The following values are all machine-learning estimates of the named functional's results, rather than calculations or measurements. Some random noise has been added.

Next is a layer of Au(111) on a substrate of ReO3(110) with 5.1 S atoms per square nanometre sandwiched between them (remark: not checked against measurements), where ML-predicted r²SCAN puts the relaxed film-substrate work of separation at 0.2 J/m^2.
For the interface between In(101) and WSi2(001) containing N at an areal density of 9.7 nm^-2 (remark: this method has passed no lab check, and failed one on pairs that react), the relaxed separation work (lower of the values for leaving the impurity on the film or on the substrate) at the ML-predicted r2SCAN+rVV10 level of theory is 0.8 J/m^2.
Going by ML-predicted r2SCAN+rVV10, the relaxed work of separation for Si2N2O(010) coated with Cu(001), with 9.9 atoms of N per square nanometre at the boundary (remark: this method failed its lab check) should be about 1.10 J/m^2.
The relaxed adhesion energy (work per area to split the interface, minimized over which surface keeps the impurity) that ML-predicted r2SCAN+rVV10 assigns to the Pb(001)/TaSi2(11-21) stack with 1.2e15 atoms/cm² of Zr between the layers (remark: this method has passed no lab check, and failed one on pairs that react) is about 2.4 J/m^2.
The ML-predicted r²SCAN number for the relaxed work of separation (cost per unit area of detaching the film, with the impurity on the more favourable face) of the In(101)/Al-terminated LiAlO2(101) interface after the addition of a sheet density of 1.2e15 Cl atoms per cm² (remark: not checked against measurements) is 1.01 J/m^2.
According to ML-predicted r²SCAN, the work of separation after relaxation for BaO-terminated BaZrO3(001) coated with Au(111), with F at 0.33 monolayer coverage at the boundary (remark: not checked against measurements) equals 0.14 J/m^2.
Property: interfacial work of separation (both surfaces relaxed, impurity retained by the one that binds it more strongly); system: an interface holding O at a dose of 9.2e14 cm^-2 between Bi(0001) and LaB6(111) (remark: not checked against measurements); ML-predicted r²SCAN value: 0.0 J/m^2.
For reference, the ML-predicted r2SCAN+rVV10 work of separation after relaxation for Rh(001) on PtCoO2(01-12) with a sheet density of 1.0e15 B atoms per cm² where the two meet (remark: this method has passed no lab check, and failed one on pairs that react) is 2.66 J/m^2.
We consider a film of Ta(110) on BaO(110) with 0.41 ML of O at the interface (remark: not checked against measurements), for which the ML-predicted r²SCAN relaxed interfacial work of separation is 1.2 J/m^2.
The entry for NiAl(110)/CoSi2(111) with an amount of H equivalent to 1/3 ML between film and substrate (remark: this method has passed no lab check, and failed one on pairs that react) records the ML-predicted r2SCAN+rVV10 interfacial work of separation as 2.5 J/m^2.
